1. ZnCuAgPTe4 (#82): ML-r2SCAN+rVV10 isotopically pure average lattice thermal conductivity at 300 K (r2SCAN, BTE) 1.35 W/(m K)
2. Sn2Cd2AsP3 (#29): ML-r2SCAN+rVV10 isotopically pure average lattice thermal conductivity at 300 K (r2SCAN, BTE) 12.4 W/(m K)
3. VSiSe3 (P21), at 300 K: ML-r2SCAN+rVV10 isotopically pure lattice thermal conductivity 9.2 W/(m K)
4. Zr3Ra2O8 (#12), at 300 K: ML-r²SCAN isotopically pure lattice thermal conductivity 4.0 W/(m K)
5. NaCaV2H2P3O12 (#15), at 300 K: ML-r2SCAN+U isotopically pure lattice thermal conductivity 2.77 W/(m K)
6. AlSbSiO6 (#102), at 300 K: ML-r²SCAN isotopically pure lattice thermal conductivity 31.1 W/(m K)
7. PtONH (C2/m), temperature: 300: ML-r2SCAN+rVV10 isotopically pure average lattice thermal conductivity at 300 K (r2SCAN, BTE) 75 W/(m K)
8. Cd2Al3Ac3GeO13 (#74): ML-r²SCAN isotopically pure average lattice thermal conductivity at 300 K (r2SCAN, BTE) 2.86 W/(m K)
9. HoIn3B4O12 (#155): ML-r²SCAN isotopically pure average lattice thermal conductivity at 300 K (r2SCAN, BTE) 3.9 W/(m K)
10. WCeNa2N4 (#31), temperature: 300: ML-r²SCAN isotopically pure average lattice thermal conductivity at 300 K (r2SCAN, BTE) 7.2 W/(m K)
11. Ba3Sc2Ga9Au9S24 (I-4m2): ML-r2SCAN+rVV10 isotopically pure average lattice thermal conductivity at 300 K (r2SCAN, BTE) 0.59 W/(m K)
12. WB31N32 (#5): ML-r2SCAN+rVV10 isotopically pure average lattice thermal conductivity at 300 K (r2SCAN, BTE) 85 W/(m K)
13. Al2LiPS2 (#36): ML-r²SCAN isotopically pure average lattice thermal conductivity at 300 K (r2SCAN, BTE) 26.6 W/(m K)
14. Se8Te (#5): ML-r2SCAN+rVV10 isotopically pure average lattice thermal conductivity at 300 K (r2SCAN, BTE) 1.48 W/(m K)
15. Ag3Ga4Cd3K2Cl23 (#2), at 300 K: ML-r2SCAN+rVV10 isotopically pure lattice thermal conductivity 0.316 W/(m K)
16. W2AlMnO8 (#2), at 300 K: ML-r2SCAN+U isotopically pure lattice thermal conductivity 7.6 W/(m K)